Estimates, from a fitted model

# ML-estimated thermal conductivity [W/(m K)]; ML-estimated formation enthalpy [eV/atom]; ML-estimated melting point [K]; ML-estimated shear modulus [GPa]; ML-estimated volume per atom [Å³]
Se2Cl: 1.30, -0.21, 422, 7.3, 28.3
CaFe₂As₀.₆₁P₁.₃₉: 4.57, -0.79, 1537, 43.7, 15.48
Zr₃Ag₃Sb₄: 3.02, -0.51, 1495, 40.5, 21.9
Ga₂O₀.₂S₂.₈: 2.18, -1.05, 1366, 25.1, 21.3
BiCl₂CsS: 0.495, -1.29, 838, 11.0, 32.7
TaNb6CrO19: 1.84, -2.83, 1790, 69, 13.19
CsBaF₃: 1.55, -3.64, 1282, 16.1, 23.5
Mg₄Si₃Te₃Se₁₉: 0.88, -0.56, 861, 13.2, 26.8
Tl₃BiBr₆: 0.243, -0.84, 628, 7.2, 33.8
SrFBaBiSe₃: 0.67, -1.95, 1356, 22.8, 27.7
tetragonal Nd₂RuO₅ (P4/n, #85): 3.00, -2.83, 2030, 60, 13.56
La₀.₁₆Pr₁.₈₄Te₄O₁₁: 1.21, -2.01, 1277, 29.6, 15.48
Ag3NbTe4: 1.06, -0.26, 1025, 11.0, 30.9
MnTaSe₃: 2.76, -0.90, 1494, 27.5, 21.1
K₇Pd₃F₁₃: 1.84, -2.48, 968, 15.8, 17.60
NaLu(WO₄)₂: 2.85, -2.66, 1523, 41.1, 12.21
Sr6Mn2Al6Cd3Se20: 0.83, -1.40, 1282, 19.4, 26.9
Ca₅As₀.₀₅P₂.₉₅BrO₁₂: 1.90, -3.20, 1846, 42.1, 13.31
Hf₀.₉₉Pb₀.₀₁SiO₄: 11.6, -3.54, 2183, 114, 10.74
Mn₂Sb₂Se₇: 1.32, -0.43, 925, 16.9, 24.6
CdCr₂Se₃.₈₈Te₀.₁₂: 2.73, -0.73, 1460, 26.5, 22.3
Zn₂P₃H₃PbO₉: 1.36, -1.79, 945, 25.1, 12.22
SrMg₂As₂: 5.8, -1.08, 1755, 38.0, 25.0
Ge₃Ru₅: 5.1, -0.20, 1732, 83, 14.00
B₂Se₃: 8.7, -0.23, 762, 12.1, 22.0
Ba4ZrSc4TiO14: 1.82, -3.65, 2191, 76, 13.97
Cd₃Mn₂O₄Se: 2.43, -1.46, 1555, 37.7, 14.78
Gd₀.₈₅Tb₀.₁₅SbS₂O: 1.47, -1.82, 1362, 29.4, 20.8
Zn4Se3 (Pnnm): 1.80, -0.68, 1273, 27.2, 21.6
Zn2SeTe: 6.9, -0.72, 1590, 26.3, 25.2
TbHoS₃: 1.39, -2.33, 1856, 37.7, 22.1
KNa₂P: 1.68, -0.46, 943, 14.5, 24.9